Formula & Symmetry & System & Functional & Remark & Result \\
\hline
Ca3Cu2Mg2As4 & #164 & Mg vacancy (VMg) & ML-r2SCAN with HSE06 band edges & further charges may be stable & (0/1-) thermodynamic transition level above the valence band edge 0.0 eV \\
In34GaBi33O & P1 & (4-23) surface & ML-GGA-PBEsol & - & specific surface energy 0.3 J/m2 \\